Crystal	Method	Remark	Result
β-Al1.5Ga0.5O3/β-Al1.25In0.25Ga0.5O3 heterojunction, pseudomorphic on β-Ga2O3(010)	an ML model of a dielectric-dependent hybrid + spin-orbit coupling	this method failed a lab check	VBO (β-Al1.5Ga0.5O3 relative to β-Al1.25In0.25Ga0.5O3) 0.02 eV
SrHfO3/LaScO3 heterojunction, pseudomorphic on SrTiO3(001)	an ML model of a dielectric-dependent hybrid + spin-orbit coupling	this method failed a lab check	VBO (SrHfO3 relative to LaScO3) -0.54 eV
PbTiO3/K0.5Na0.5SbO3 heterojunction, pseudomorphic on CaTiO3(001)	an ML model of a dielectric-dependent hybrid + spin-orbit coupling	this method failed a lab check	VBO (PbTiO3 relative to K0.5Na0.5SbO3) 2.15 eV
β-AlGaO3/β-Al0.5In0.5GaO3 heterojunction, pseudomorphic on β-Al1.5In0.25Ga0.25O3(010)	an ML model of a dielectric-dependent hybrid + spin-orbit coupling	this method failed a lab check	VBO (β-AlGaO3 relative to β-Al0.5In0.5GaO3) -0.29 eV
BaTiO3/Sr0.5Ca0.5Sn0.5Ti0.5O3 on SrTiO3(001)	an ML model of a dielectric-dependent hybrid + spin-orbit coupling	this method failed a lab check	VBO (BaTiO3 relative to Sr0.5Ca0.5Sn0.5Ti0.5O3) 0.80 eV
β-Al0.5Ga1.5O3/β-AlIn0.5Ga0.5O3 heterojunction, pseudomorphic on β-Ga2O3(−201)	an ML model of a dielectric-dependent hybrid + spin-orbit coupling	this method failed a lab check	VBO (β-Al0.5Ga1.5O3 relative to β-AlIn0.5Ga0.5O3) -0.26 eV
SrHf0.5Ti0.5O3/NaTa0.5Nb0.5O3 on CaTiO3(001)	an ML model of a dielectric-dependent hybrid + spin-orbit coupling	this method failed a lab check	VBO (SrHf0.5Ti0.5O3 relative to NaTa0.5Nb0.5O3) 0.12 eV
K0.5Na0.5TaO3/CaTiO3 heterojunction, pseudomorphic on La0.5Y0.5AlO3(001)	an ML model of a dielectric-dependent hybrid + spin-orbit coupling	this method failed a lab check	VBO (K0.5Na0.5TaO3 relative to CaTiO3) -0.26 eV
β-Al0.5Ga1.5O3/β-Al0.75In0.25GaO3 heterojunction, pseudomorphic on β-Al1.25In0.25Ga0.5O3(010)	an ML model of a dielectric-dependent hybrid + spin-orbit coupling	this method failed a lab check	VBO (β-Al0.5Ga1.5O3 relative to β-Al0.75In0.25GaO3) 0.04 eV
β-AlGaO3/β-Al0.25In0.25Ga1.5O3 heterojunction, pseudomorphic on β-Ga2O3(001)	an ML model of a dielectric-dependent hybrid + spin-orbit coupling	this method failed a lab check	VBO (β-AlGaO3 relative to β-Al0.25In0.25Ga1.5O3) -0.12 eV
SrHfO3/NaSbO3 heterojunction, pseudomorphic on LaAl0.5Lu0.5O3(001)	an ML model of a dielectric-dependent hybrid + spin-orbit coupling	this method failed a lab check	VBO (SrHfO3 relative to NaSbO3) 0.27 eV
LaLuO3/LaInO3 heterojunction, pseudomorphic on SrHf0.75Ti0.25O3(001)	an ML model of a dielectric-dependent hybrid + spin-orbit coupling	this method failed a lab check	VBO (LaLuO3 relative to LaInO3) 0.23 eV